Estimated by a model fitted to DFT

{"compound": "Al2O3", "space_group": "R-3c", "system": "Mn migration by the interstitial mechanism, corundum, charge +2", "method": "ML-predicted HSE06", "diffusion barrier [eV]": 3.44}
{"compound": "zinc-blende GaP", "system": "Nb_Ga-V_P complex", "method": "ML-HSE06", "pair binding energy at total charge +3 [eV]": -0.09}
{"compound": "monoclinic HfO2", "space_group": "P21/c", "system": "Ti on the Hf sublattice in the first coordination shell of the Na_i defect", "method": "estimated HSE06", "remark": "shallow levels aren't counted", "0/-1 level, VBM-referenced [eV]": 4.94}
{"compound": "InGaZnO4", "space_group": "P2/m", "system": "one Na atom in place of a host Zn atom directly beside substitutional Sr on the Ga site, an ordered alloy", "method": "ML-predicted HSE06", "pair binding energy at total charge +1 [eV]": 0.45}
{"compound": "wurtzite AlN", "space_group": "P63mc", "system": "nearest-neighbor pair of tin in place of one aluminum atom and a Na_Al substitution", "method": "ML-estimated HSE06", "complex binding energy for total charge +1 [eV]": 0.33}
{"compound": "β-Si3N4", "system": "C substituting for Si beside substitutional C on the Si sublattice", "method": "ML-HSE06", "binding energy (Fermi level at the valence band's top) [eV]": 0.97}
{"compound": "wurtzite GaN", "space_group": "P63mc", "system": "Y_Ga substitutional defect paired with Re on the Ga sublattice at nearest-neighbour distance", "method": "estimated HSE06", "defect-pair binding energy for Re_Ga(+3) + Y_Ga(0) → Re_Ga–Y_Ga(+3) [eV]": 0.07}
{"compound": "GaAs", "space_group": "F-43m", "system": "Si interstitial with charge +4, zinc-blende", "method": "ML-estimated r2SCAN", "migration barrier [eV]": 1.55}
{"compound": "anatase TiO2", "system": "complex of substitutional P on the Ti sublattice and S at an O site", "method": "ML-predicted HSE06", "remark": "shallow levels aren't counted", "ε(+5/+3) referenced to the valence band edge [eV]": 1.99}
{"compound": "4H-SiC", "system": "Sb on C's site next to Ti on Si's site", "method": "surrogate HSE06", "remark": "shallow levels aren't counted", "ε(+2/+1) above the valence band maximum [eV]": 0.17}
{"compound": "α-quartz SiO2", "system": "Nb on the Si site beside F replacing an O atom", "method": "ML-HSE06", "charge-conserving binding energy for F_O(+1) + Nb_Si(0) → F_O–Nb_Si(+1) [eV]": 0.95}
{"compound": "cubic In2O3", "system": "Na substituting for In next to the Be interstitial", "method": "ML-predicted HSE06", "binding energy (Fermi level at the conduction band's bottom) [eV]": 2.52}